Calculated results with some random noise added

Task: estimate the approximate HSE06 result for interstitial Mn, q = +1 in SiGe [F-43m] (ordered zinc-blende, unpaired electrons: 4).
Answer: migration barrier (in all three dimensions) 0.69 eV

Task: estimate the approximate HSE06 result for interstitial chromium diffusion in GaN [P63mc] (wurtzite, charge +3, unpaired electrons: 3).
Answer: diffusion barrier (within the (0 0 1) plane) 2.43 eV

Task: estimate the approximate HSE06 result for the +1 state of the interstitial Co atom in Si2N2O (orthorhombic, unpaired electrons: 2).
Answer: migration barrier (along [0 0 1]) 0.23 eV

Task: estimate the approximate r²SCAN result for interstitial vanadium diffusion in InGaAs2 [P-4m2] (ordered zinc-blende, 2+ charge state, unpaired electrons: 3).
Answer: migration barrier (within the (0 0 1) plane) 1.29 eV